compound	functional	ideal work of separation (unrelaxed) [J m⁻²]
Pd(110)–single-layer MoS$_2$ interface	ML-r²SCAN+rVV10	1.66
Cd(10$\bar{1}$0)–single-layer PtTe$_2$ interface	ML-r²SCAN+rVV10	0.52
Rh(111)–single-layer α-In$_2$Se$_3$ (octahedral In down) interface	ML-r²SCAN+rVV10	1.82
PtTe–single-layer ZrS$_2$ interface	ML-r²SCAN+rVV10	0.29
monolayer Sb2Te3 on Hf(0001)	ML-r²SCAN+rVV10	3.56
Y(0001)–single-layer ZrS$_2$ interface	ML-r²SCAN+rVV10	3.01
monolayer PdS2 on Ni(111)	ML-r²SCAN+rVV10	2.01
Pb(111)–single-layer ZrSe$_3$ interface	ML-r²SCAN+rVV10	0.75